However they are worded, all statements below give machine-learned estimates of the named method's results, not calculations or measurements. Some random noise has been added.

Estimated HSE06 puts the pairing energy (neutral pair from neutral constituents, > 0 is attractive) for an As substitutional on C adjacent to a Zn interstitial defect in zinc blende silicon carbide at about 0.28 eV.
Note on B-terminated TaB2 (0001) coated with Tl (0001), with an amount of H equivalent to 1.29 ML at the boundary (remark: this method has passed no lab check, and failed one on pairs that react): interfacial work of separation with estimated r²SCAN+rVV10 is 0.6 J/m².
The E_bind for neutral pair from neutral constituents (positive = bound) that estimated HSE06 assigns to Sr on a lattice site neighboring the F interstitial (Sr_Ge–F_i) in Ge (germanium) is about 1.73 eV.
Our estimated HSE06 estimate of the attachment energy (one extra neutral interstitial joining a neutral cluster, positive if bound) for the defect in Si (silicon) made by adding Pt at an interstitial site to a vacant site bordered by three Se in substitutional positions is 2.07 eV.
Q: What is the estimated HSE06 complex binding energy (positive = bound) for neutral pair from neutral constituents for a pair made of a Zn-on-Hf substitution and the Pd interstitial in tetragonal HfSiO4 (I41/amd, tetragonal)? A: 6.6 eV.
